Machine-learning estimates, not calculations

surrogate r2SCAN+rVV10 run on SrMg(110) (Pm-3m)/NbGe2(10-10) (P6222) interface finished: work of separation = 1.97 J/m²
surrogate r2SCAN+rVV10 run on SnTe(111) (Fm-3m)/SiO2(100) (P43212) interface finished: work of separation = 2.05 J/m²
surrogate r2SCAN+rVV10 run on P42/mmc PtS(100) on Fm-3m SrF2(111) finished: work of separation = 0.59 J/m²
surrogate r2SCAN+rVV10 run on Ba2MgWO6(111) (Fm-3m)/SrCO3(001) (Pnma) interface finished: work of separation = 1.57 J/m²
surrogate r2SCAN+rVV10 run on TiRu(111) (Pm-3m)/LuIr2(100) (Fd-3m) interface finished: work of separation = 4.52 J/m²
surrogate r2SCAN+rVV10 run on InGaO3(10-12) (P63/mmc)/Ag2GeS3(100) (Cmc21) interface finished: work of separation = 0.46 J/m²
surrogate r2SCAN+rVV10 run on Fm-3m Ir(100) on Pm-3m HfRu(100) finished: work of separation = 6.4 J/m²
surrogate r2SCAN+rVV10 run on Zr(0001) on YAlO3(001) (orthorhombic perovskite structure) (remark: this method failed a lab check: a work of adhesion's change between two substrates) finished: work of separation = 2.37 J/m²